Formula, Space group, Case, Functional, Result
Ba1 O5 Sn2, C2, -, ML-r2SCAN, mean phonon frequency 327 cm-1
In1 S3 Y1, Pnma, at 300 K, ML-r2SCAN, median speed (heat carriers) 2.2 km/s
Ga2 Mg4 Y1, P42/mnm, -, ML-r2SCAN, plasmonic quality −ε1/ε2 at 633 nm 0.3
C2H7NO2S, P21/c, -, ML-r2SCAN+rVV10, distance to the next valence band 0.00 eV
Al7 Cu5 Th1, Imm2, -, ML-r2SCAN, states at the Fermi level 0.28 per eV per atom
"triclinic HfZrO4(001) [baddeleyite (001)] with a monoclinic SrAl4O7(110) overlayer, fit 2", -, -, ML-r2SCAN+rVV10, interface dipole -1.3 eV
Ni3 Pd3 Zn2, Pmmm, -, ML-r2SCAN, lowest plasma frequency 4.9 eV
K1 Mg4 N3, P4/mmm, -, ML-r2SCAN+rVV10 shifted to the HSE06 gap, efficiency of an ideal solar cell 0.5 μm thick by direct absorption 8 %